Estimates, from a fitted model

For each compound: ML-estimated photoelectric threshold [electronvolts]; ML-estimated mean atomic volume [Å³]
B₃GaSb₄ | 5.0 20.2
CNiON | 6.9 11.09
Eu₅Ge₂P₆ | 3.6 24.8
Cd₁₂Gd₂As₆I₉Cl₃ | 6.0 30.5
magnesium germanium arsenide | 5.4 24.3
ZrS₀.₉₇Te₁.₀₃ | 5.7 26.1
InRbBr₄ | 7.6 36.9
Cs2KCo(CN)6 | 7.3 21.1
CH₅P₂SnBr₃ | 6.2 19.23
In₀.₆₇Al₀.₃₃P | 5.9 23.6
AgRbSeF | 4.8 23.7
SnH₅CI₂.₀₁Br₀.₉₉N₂ | 5.7 19.80
Sb₀.₂₅Ta₀.₇₅S₂ | 5.5 21.0
ZnBaSeF | 4.8 22.0
Zn₁.₁Sn₀.₉N₂ | 5.7 13.19
Mn₀.₂Mg₀.₈Cl₂ [R-3m] | 7.8 22.7